These calculated values have been blurred a little, so none is exact

At the approximate HSE06 hybrid DFT level, Al on Hf's site next to F on O's site in monoclinic HfO2 (space group P21/c) (remark: the host may rearrange around Al_Hf–F_O(+2); the host may rearrange around Al_Hf(+1)) shows a complex binding energy (Al(Hf)^• + F(O)^• ⇌ (Al(Hf)-F(O))^••, positive if bound) of 0.27 eV.
According to approximate HSE06 hybrid DFT, a beryllium–gallium defect pair (Be(Si)–Ga(Si)) in 4H-carborundum (remark: Be_Si–Ga_Si(+1) may not be converged; at or just beyond a band edge in HSE06) has a trap depth Ec − Et (+/0) of 2.81 eV.